Neural-network predictions (not calculations).

With ML-DFT (r2SCAN), we obtain for Al4Cu3 (space group P6/mmm, no. 191) an absorptive part of the interband relative permittivity at 2 eV of 24.6.